Machine-learning estimates, not calculations

| Crystal | Space group | System | Method | Result |
|---|---|---|---|---|
| beta-gallia | - | nitrogen at an interstitial site complexed with a carbon-for-oxygen substitution (N_i–C_O) | ML-HSE06 | binding energy of the complex (C_O^+4 + N_i^0 ⇌ (C_O–N_i)^+4, isolated defects minus complex) 1.64 eV |
| zinc-blende GaP | F-43m | vacancy of P next to interstitial Li | ML-HSE06 | binding energy of the complex (Fermi level in the middle of the gap, isolated defects minus complex) 0.82 eV |
| diamond (carbon) | - | substitutional tin complexed with substitutional platinum (Sn_C–Pt_C) | ML-HSE06 | binding energy of the complex (Pt_C^+2 + Sn_C^0 ⇌ (Pt_C–Sn_C)^+2, isolated defects minus complex) 1.28 eV |
| beta-trisilicon tetranitride | - | zirconium-for-silicon substitution complexed with a carbon-for-nitrogen substitution (Zr_Si–C_N) | surrogate HSE06 | binding energy of the complex (Fermi level at the conduction band minimum, isolated defects minus complex) -1.65 eV |
| rutile SnO2 | P42/mnm | Cl on O's site next to W on Sn's site | ML-HSE06 | binding energy of the complex (Cl_O^+1 + W_Sn^+1 ⇌ (Cl_O–W_Sn)^+2, isolated defects minus complex) -0.38 eV |
| 3C-carborundum | - | fluorine at an interstitial site complexed with a beryllium-for-silicon substitution (F_i–Be_Si) | ML-estimated HSE06 | binding energy of the complex (Be_Si^-1 + F_i^+1 ⇌ (Be_Si–F_i)^0, isolated defects minus complex) 2.45 eV |
| zinc-blende AlAs | F-43m | Cl on As's site next to a vacancy of As | ML-predicted HSE06 | binding energy of the complex (Fermi level in the middle of the gap, isolated defects minus complex) 0.81 eV |
| BN | F-43m | I on N's site next to Mo on B's site | ML-HSE06 | binding energy of the complex (neutral defects, isolated defects minus complex) 2.79 eV |
| monoclinic ZrO2 | P21/c | Ge on Zr's site next to interstitial K | estimated HSE06 | binding energy of the complex (neutral defects, isolated defects minus complex) 1.88 eV |
| quartz (silicon(IV) oxide) | P3221, No. 154 | carbon at an interstitial site complexed with a copper-for-silicon substitution (C_i–Cu_Si) | ML-HSE06 | binding energy of the complex (Cu_Si^-2 + C_i^+1 ⇌ (Cu_Si–C_i)^-1, isolated defects minus complex) 4.6 eV |
| c-elemental silicon | - | vanadium at an interstitial site complexed with substitutional carbon | estimated HSE06 | binding energy of the complex (C_Si^0 + vanadium_i^+2 ⇌ (C_Si–vanadium_i)^+2, isolated defects minus complex) -0.03 eV |
| monoclinic hafnium dioxide | P21/c, No. 14 | phosphorus-for-oxygen substitution complexed with a carbon-for-hafnium substitution (P_O–C_Hf) | ML-HSE06 | binding energy of the complex (neutral defects, isolated defects minus complex) 2.78 eV |